Properties predicted by machine learning for materials that may not exist

TbOBr (R-3m), O migration by the interstitial mechanism, charge: -2, path: the easiest by ML-r2SCAN on a learned potential's paths => migration barrier 0.74 eV